Machine-learning estimates, not calculations

Compound, Theory, Remark, Ideal work of separation [J m-2]
I4/mmm NbGa3(001) on Pnma Cr3C2(100), surrogate r2SCAN+rVV10, -, 3.98
film of Au(100) on TiS2(0001), surrogate r2SCAN+rVV10, this method failed a lab check: work of separation, 1.11